Estimated by a model fitted to DFT

Within surrogate r2SCAN+rVV10, YOF (0001) covered by TmAu (111) (remark: this method failed a lab check: work of separation) is found to have a work of separation of 0.91 J/m².

Within surrogate r2SCAN+rVV10, MgI₂ (01-11) covered by LaMg (100) (remark: this method failed a lab check: work of separation) is found to have a work of separation of 0.81 J/m².

K (110) covered by NbPd₃ (101) was studied in surrogate r2SCAN+rVV10, where its work of separation equals 1.47 J/m².

Within surrogate r2SCAN+rVV10, TlCl (100) covered by CaO₂ (001) is found to have a work of separation of 0.23 J/m².